Output of a DFT surrogate for possibly hypothetical materials

Within ML-r2SCAN+rVV10, the (001) surface of YIn3Se5 (space group P21) is found to have an E_vac − E_VBM of 5.57 eV. The (001) facet of KTlLa2V2O8 (space group P21/m, no. 11) was studied in ML-DFT (r2SCAN), where its E_vac − E_VBM equals 3.33 eV. Within ML-DFT (r2SCAN), the (112) surface of FrTaAs2 (space group I-42d) is found to have an E_vac − E_VBM of 3.75 eV. The (001) surface of CdGa4SnSi3O15 (space group P21/m) was studied in ML-DFT (r2SCAN), where its E_vac − E_VBM equals 7.73 eV. The (210) facet of Cs2(N3)Br (space group P4/mbm, no. 127) was studied in ML-DFT (r2SCAN), where its E_vac − E_VBM equals 4.85 eV. The (10-10) facet of LiCdScF6 (space group P-31c, no. 163) was studied in ML-DFT (r2SCAN), where its E_vac − E_VBM equals 8.92 eV. Within ML-DFT (r2SCAN), the (311) facet of half-Heusler NbCoGe is found to have an E_vac − E_VBM of 4.03 eV. The (20-23) surface of Li6LaAs3 (space group P63mc) was studied in ML-DFT (r2SCAN), where its E_vac − E_VBM equals 3.46 eV.